However they are worded, all statements below give machine-learned estimates of the named method's results, not calculations or measurements. Some random noise has been added.

Surrogate r2SCAN predicts the interfacial work of separation (both surfaces relaxed, impurity retained by the one that binds it more strongly) for the interface between Fe(110) and rock salt-type NaCl(110) containing 9.1e14 C atoms per square centimetre (remark: not checked against measurements) to be 0.6 J/m².
This section concerns a film of Zn(0001) on C-ended tungsten carbide-type WC(0001) with O at a dose of 9.8e14 cm^-2 at the interface (remark: this method has passed no lab check, and failed one on pairs that react), whose film-substrate work of separation (including relaxation, with the impurity remaining on the surface where it is more stable) in surrogate r2SCAN+rVV10 is 1.9 J/m².
At the surrogate r2SCAN level, the work of separation (relaxed separated slabs minus the joined interface, per unit area, with the impurity on its preferred side) for CuZn(110) on C40-type TaSi2(11-21) with an amount of N equivalent to 1/4 ML where the two meet (remark: not checked against measurements) is 1.56 J/m2.
Our surrogate r2SCAN estimate of the separation energy per unit area (after relaxation, impurity kept on the side that minimizes the energy) for La(111) on CrB-type VB(101) with Ti at 12.8 atoms per nm² trapped beneath the film (remark: not checked against measurements) is 2.3 J/m2.
Surrogate r2SCAN+rVV10 work of separation after relaxation for the interface between Au(001) and rutile-type IrO2(110) containing 6.3 N atoms per square nanometre (remark: this method has passed no lab check, and failed one on pairs that react): about 1.4 J/m².
For the W(110)/LaAlO3(11-20) (rhombohedral perovskite structure) boundary decorated with O at a coverage of 0.58 ML (remark: this method failed a lab check: a work of adhesion's change between two substrates), the surrogate r2SCAN+rVV10 relaxed work of separation is about 1.8 J/m2.
Surrogate r2SCAN predicts the relaxed work of separation for an interface holding P at 5.5 atoms per nm² between Ir(001) and Pd2Si(0001) (Fe2P structure) (remark: not checked against measurements) to be 1.90 J/m².
